Machine-learning estimates, not calculations

With ML-r²SCAN+rVV10, we obtain for iridium oxide (101) [P42/mnm] on Zr2InN (0001) [P63/mmc] a work of separation of 6.13 J/m².
Calculations on Pm-3m BaMoO3(111) on Fm-3m Pd(110) with ML-r²SCAN+rVV10 yield a work of separation of 3.74 J/m².
Calculations on indium (110) [I4/mmm] on magnesium selenide (100) [Fm-3m] with ML-r²SCAN+rVV10 (remark: this method failed a lab check: work of separation) yield a work of separation of 0.43 J/m².
With ML-r²SCAN+rVV10, we obtain for R-3c TeO3(01-12) on P63mc ZnO(10-10) a work of separation of 1.65 J/m².